Neural-network predictions for possibly hypothetical materials (not calculations):

1. Mo₃Pb (P4/mmm): ML-r²SCAN ρ_0λ along the best axis 10 ×10⁻¹⁶ Ω m²
2. Ag₃Ba₃Ga₅Sn₃ (Fmmm): ML-r²SCAN ρ_0λ along the best axis 20 ×10⁻¹⁶ Ω m²
3. AgScZn (P6₃/mmc): ML-r²SCAN ρ_0λ along the best axis 9 ×10⁻¹⁶ Ω m²
4. Cs₄Mn₃Pa₄ScTe₁₂ (P2₁/m): ML-r²SCAN+rVV10 ρ_0λ along the best axis 85 ×10⁻¹⁶ Ω m²